Machine-learning estimates, not calculations

Task: estimate the surrogate HSE result for Zr on Al's site next to interstitial Na in alpha-Al2O3 (R-3c).
Answer: binding energy (positive if they attract) (Zr_Al(-1) + Na_i(0) → Zr_Al–Na_i(-1)) 1.8 eV

Task: estimate the ML-predicted HSE result for a Li–Mo defect pair (Li_W–Mo_W) in tungstenite (tungsten(IV) sulfide) (P63/mmc).
Answer: binding energy (positive if they attract) (Li_W(-2) + Mo_W(0) → Li_W–Mo_W(-2)) 0.04 eV

Q: What does ML-predicted HSE give for a Ga–Sb defect pair (Ga_Mg–Sb_Mg) in magnesium monoxide?
A: The binding energy (positive if they attract) (between neutral defects) is 1.2 eV.

Task: estimate the ML-predicted HSE result for a Hf–Hf defect pair (Hf_Ga–Hf_Ga) in gallium mononitride.
Answer: binding energy (positive if they attract) (Fermi level at mid-gap) -0.37 eV